V4CAs2N (P-3m1) by ML-r2SCAN, quasi-harmonic to first order => average linear CTE at room temperature (r2SCAN) 8 ppm/°C